Estimates from a network trained on simulations for real and hypothetical materials (not calculations)

crystal & theory & electron barrier [eV] \\
\hline
wurtzite-structured AlN (11−20) with an Ag (111) overlayer & ML-r2SCAN+rVV10 with HSE06 band edges & 3.01 \\